These calculated values have been blurred a little, so none is exact.

We report the approximate r²SCAN energy to move the impurity from the Si0.25Ge0.75 interior to the germanium interior for the Ge/Si0.25Ge0.75(001) heterojunction with an interfacial Ge or Si atom replaced by Sb (1.59×10¹⁴ cm⁻²) (remark: the alloy is an ordered stand-in) as 0.06 eV.
Going by approximate HSE, the transfer energy from bulk Si to bulk Ge for Pb substituting for Ge or Si at the Ge/Si(001) heterointerface (1.69×10¹⁴ cm⁻²) should be about -0.08 eV.
The approximate HSE number for the partitioning energy (bulk Si0.5Ge0.5 minus bulk Si) of Si0.5Ge0.5 on (111) Si with Pb substitution for either Ge or Si at the interface (1.95×10¹⁴ cm⁻²) (remark: the alloy is an ordered stand-in) is -0.10 eV.
The partitioning energy (bulk Si0.75Ge0.25 minus bulk Si) that approximate r²SCAN assigns to Si0.75Ge0.25 on (110) Si with N substitution for either Ge or Si at the interface (1.19×10¹⁴ cm⁻²) (remark: another sort of site lies lower; the alloy is an ordered stand-in) is -0.3 eV.
For Be in place of Ge or Si at the interface of Si0.75Ge0.25 on Si(110) (1.19×10¹⁴ per cm²) (remark: the alloy is an ordered stand-in), approximate HSE gives the partitioning energy (bulk Si0.75Ge0.25 minus bulk Si) as about -0.31 eV.
The table lists the approximate HSE energy to move the impurity from the Si0.25Ge0.75 interior to the germanium interior for the Ge/Si0.25Ge0.75(001) heterojunction with an interfacial Ge or Si atom replaced by N (1.59×10¹⁴ cm⁻²) (remark: another sort of site lies lower; the alloy is an ordered stand-in) as about 0.1 eV.
For a system consisting of B substituting for Al or Ga at the Al0.25Ga0.75As/GaAs(001) interface (1.56×10¹⁴ cm⁻²), the approximate r²SCAN partitioning energy (bulk Al0.25Ga0.75As minus bulk GaAs) is 0.0 eV.
Estimated partitioning energy (bulk Si0.5Ge0.5 minus bulk Si) for P in place of Ge or Si at the interface of Si0.5Ge0.5 on Si(111) (1.95×10¹⁴ per cm²) (remark: the alloy is an ordered stand-in) (approximate r²SCAN): about 0.1 eV.
Going by approximate r²SCAN, the transfer energy from bulk Si to bulk Ge for C in place of Ge or Si at the interface of Ge on Si(110) (1.59×10¹⁴ per cm²) should be about 0.01 eV.
Result for Bi in place of As at the interface of Al0.5Ga0.5As on GaAs(001) (1.56×10¹⁴ per cm²), approximate HSE level, partitioning energy (bulk Al0.5Ga0.5As minus bulk GaAs): about 0.1 eV.
Note on C substituting for Ge or Si at the Ge/Si(110) heterointerface (1.59×10¹⁴ cm⁻²): transfer energy from bulk Si to bulk Ge with approximate HSE is about 0.2 eV.
For the Al0.5Ga0.5As/GaAs(001) heterostructure with an interfacial As atom replaced by C (1.56×10¹⁴ cm⁻²), approximate HSE gives the partitioning energy (bulk Al0.5Ga0.5As minus bulk GaAs) as about -0.21 eV.
The approximate r²SCAN partitioning energy (bulk AlAs minus bulk GaAs) for Cu as an interstitial at the interface of AlAs on GaAs(001) (1.56×10¹⁴ per cm²) is about -0.2 eV.
What does approximate r²SCAN give for the transfer energy from bulk Si to bulk Ge of F in an interfacial interstitial site of the Ge-on-Si(110) heterostructure (1.59×10¹⁴ cm⁻²)? about 0.0 eV.
In this work, the partitioning energy (bulk Si0.5Ge0.5 minus bulk Si) for Si0.5Ge0.5 on (111) Si with Be substitution for either Ge or Si at the interface (1.95×10¹⁴ cm⁻²) (remark: the alloy is an ordered stand-in) at the approximate HSE level is -0.73 eV.
The entry for S in place of Ge or Si at the interface of Si0.5Ge0.5 on Si(001) (1.69×10¹⁴ per cm²) (remark: the alloy is an ordered stand-in) records the approximate HSE partitioning energy (bulk Si0.5Ge0.5 minus bulk Si) as about -0.04 eV.
